# Values estimated by a neural network for real and hypothetical materials (not first-principles results)

ML-DFT (r2SCAN) gives Fe3Mn7 (105) [P4/mmm] a workfunction of 4.54 eV.
ML-DFT (r2SCAN) predicts that TbZrSn [P4/nmm] has an elastic shear modulus of 37.9 GPa.
ML-DFT (r2SCAN) predicts that a neutral O vacancy defect (VO) in Gd3YO6 [R-3] (O-rich) has a formation energy E_f of 6.89 eV.
ML-r2SCAN+rVV10 with HSE06 band edges gives YTaO4(010) covered by Pt3Sn(111) an n-SBH of 1.62 eV.
ML-r2SCAN+rVV10 gives a rhombohedral InGaZnO4(11-20)/hexagonal Y5Ge3(10-10) stack (remark: this method failed a lab check) an ideal work of separation (W_sep) of 3.29 J/m^2.
ML-DFT (r2SCAN) gives Ba and Sb on each other's sites in Ba4FeSb2Se10 [Pbcm] (charge: 0) an antisite pair formation energy (nearby sites) of 1.46 eV.
ML-DFT (r2SCAN) predicts that Au6Zn5Ga [Cmmm] has a ħω_p of 8.38 eV.
ML-DFT (r2SCAN) gives Be9C3N2 (011) [Immm] an ionisation energy of 3.75 eV.
ML-r2SCAN with HSE06 band edges predicts that the Pd3Sn/SiGe(001) interface (remark: this method failed a lab check) has an n-SBH of 0.73 eV.
ML-DFT (r2SCAN) gives Hf6Zr6HgN8 [Cmcm] a K0 of 208 GPa.
ML-HSE06 + SOC predicts that the junction between Hg0.6875Cd0.3125Te and CdSe0.375Te0.625 on a (001) CdTe substrate (remark: this method failed a lab check) has an electron barrier from Hg0.6875Cd0.3125Te into CdSe0.375Te0.625 of 0.54 eV.
ML-DFT (r2SCAN) gives La4Sc2Zn3Ag3 [C2/m] a predicted band-gap energy of 0.00 eV.
ML-r2SCAN+D3 predicts that amorphous Ge31Si8Se42S19 (remark: a learned potential made the glass) has an energy of formation per atom of -0.26 eV/atom.
ML-DFT (r2SCAN) predicts that Cr2Ga3O6N [P6_3mc] (temperature: 300) has an isotopically pure average lattice thermal conductivity at room temperature (r2SCAN, BTE) of 27.7 W/(m·K).
ML-HSEsol gives MgBe3S4 [Amm2] an εs of 6.9.
an ML model of a dielectric-dependent hybrid + SOC gives the junction between AgTaO3 and PbTiO3 on a (001) Ba0.5Ca0.5ZrO3 substrate (remark: this method failed a lab check) an electron barrier from AgTaO3 into PbTiO3 of -0.36 eV.